Estimated by a model fitted to DFT

ML-r2SCAN+rVV10 gives a Ta$_{2}$C (01$\bar{1}$1) [P$\bar{3}$m1]/ZrRh$_{3}$ (100) [Pm$\bar{3}$m] junction a work per unit area to separate the interface into two free surfaces of 5.22 J m⁻².